Machine-learning estimates, not calculations

At the estimated r2SCAN+rVV10 level, VIr₃(111) deposited on Na₂S(111) (remark: this method failed a lab check: work of separation) shows an ideal work of separation (W_sep) of 0.56 J/m^2.
At the estimated r2SCAN+rVV10 level, Ni₃S₂(101̄1) deposited on GaP(100) (remark: this method failed a lab check: work of separation) shows an ideal work of separation (W_sep) of 1.33 J/m^2.